A fitted model's guesses for real and hypothetical materials (not calculations).

barium hydroxybromide [#62], O-site P, in the growth that favours it most; ML-r2SCAN with HSE06 band edges (remark: further charges may be stable); defect formation enthalpy with the Fermi energy at midgap: 4.14 eV
YAl7Ge6Te15As3 [#11], Mg interstitial; an ML model of the study of a defect (r2SCAN+rVV10, against HSE06's band edges) (remark: further charges may be stable); defect formation energy at mid-gap under the most favorable growth conditions: 1.41 eV
LiBe2AlS4 [#33], Al vacancy, in the growth that favours it most; ML-r2SCAN+rVV10 with HSE06 band edges (remark: further charges may be stable); defect formation enthalpy with the Fermi energy at midgap: 2.21 eV
Ba3AlF9 [#62], Al self-interstitial, in the growth that favours it most; ML-r2SCAN with HSE06 band edges (remark: further charges may be stable); defect formation enthalpy with the Fermi energy at midgap: -0.06 eV
ordered Sb2Se2.25S0.75 [#2], Cu interstitial; an ML model of the study of a defect (r2SCAN+rVV10, against HSE06's band edges) (remark: further charges may be stable); defect formation energy at mid-gap under the most favorable growth conditions: 0.37 eV
Li2MnS3 [#12], Mn vacancy, in the growth that favours it most; ML-r2SCAN with HSE06 band edges (remark: further charges may be stable); defect formation enthalpy with the Fermi energy at midgap: 2.24 eV
CdGe6Te7 [#8], Te-site N, in the growth that favours it most; ML-r2SCAN+rVV10 with HSE06 band edges (remark: further charges may be stable); defect formation enthalpy with the Fermi energy at midgap: 2.08 eV
MgGeN2 [I-42d], interstitial H, in the growth that favours it most; ML-r2SCAN with HSE06 band edges (remark: further charges may be stable); defect formation enthalpy with the Fermi energy at midgap: 1.31 eV
BaCa2O3 [P-3m1], interstitial O, in the growth that favours it most; ML-r2SCAN with HSE06 band edges (remark: further charges may be stable); defect formation enthalpy with the Fermi energy at midgap: 1.46 eV
CuSe3O9 [#9], Cu on the Se site, in the growth that favours it most; ML-r2SCAN with HSE06 band edges (remark: further charges may be stable); defect formation enthalpy with the Fermi energy at midgap: 2.65 eV
BaCu(PO4)F [P212121], P on Ba's site, in the growth that favours it most; ML-r2SCAN with HSE06 band edges (remark: further charges may be stable); defect formation enthalpy with the Fermi energy at midgap: 4.26 eV
SnPb2I6 [#43], I-site Te; an ML model of the study of a defect (r2SCAN+rVV10, against HSE06's band edges, with one trapped carrier's self-interaction removed) (remark: further charges may be stable); defect formation energy at mid-gap under the most favorable growth conditions: 0.15 eV
BaIn2Se4 [#70], Ba-site K, in the growth that favours it most; ML-r2SCAN+rVV10 with HSE06 band edges (remark: further charges may be stable); defect formation enthalpy with the Fermi energy at midgap: 0.15 eV
gallium tantalate [#30], Ga-site Co; an ML model of the study of a defect (r2SCAN, against HSE06's band edges) (remark: further charges may be stable); defect formation energy at mid-gap under the most favorable growth conditions: 0.44 eV
Mg3AsN [P4/mbm], Mg vacancy, in the growth that favours it most; ML-r2SCAN with HSE06 band edges (remark: further charges may be stable); defect formation enthalpy with the Fermi energy at midgap: 1.20 eV
indium(III) phosphide [#186], In-site Sn; an ML model of the study of a defect (r2SCAN, against HSE06's band edges) (remark: further charges may be stable); defect formation energy at mid-gap under the most favorable growth conditions: -0.04 eV
CdInS2Cl [#156], Cd-site Ag; an ML model of the study of a defect (r2SCAN+rVV10, against HSE06's band edges, with one trapped carrier's self-interaction removed) (remark: further charges may be stable); defect formation energy at mid-gap under the most favorable growth conditions: 0.80 eV
AgMg2AlTe4 [I-42m], Y on Al's site; an ML model of the study of a defect (r2SCAN+rVV10, against HSE06's band edges) (remark: further charges may be stable); defect formation energy at mid-gap under the most favorable growth conditions: 1.33 eV
BaGa2Ge2O8 [C2/c], Ga on Ge's site, in the growth that favours it most; ML-r2SCAN with HSE06 band edges (remark: further charges may be stable); defect formation enthalpy with the Fermi energy at midgap: 1.17 eV
MgGa2S4 [Fddd], Ga on Mg's site, in the growth that favours it most; ML-r2SCAN with HSE06 band edges (remark: further charges may be stable); defect formation enthalpy with the Fermi energy at midgap: 0.49 eV
TiO2 [Pca21], Sc on Ti's site; an ML model of the study of a defect (r2SCAN, against HSE06's band edges) (remark: further charges may be stable); defect formation energy at mid-gap under the most favorable growth conditions: 0.52 eV
Li2Cd3Te4 [P-43m], As on Te's site, in the growth that favours it most; ML-r2SCAN+rVV10 with HSE06 band edges (remark: further charges may be stable); defect formation enthalpy with the Fermi energy at midgap: 0.51 eV
cubic hafnium pyrovanadate [#205], Sn interstitial, in the growth that favours it most; ML-r2SCAN with HSE06 band edges (remark: further charges may be stable); defect formation enthalpy with the Fermi energy at midgap: -0.33 eV
Ba2Ge3O8 [C2/m], interstitial Ba, in the growth that favours it most; ML-r2SCAN with HSE06 band edges (remark: further charges may be stable); defect formation enthalpy with the Fermi energy at midgap: 4.27 eV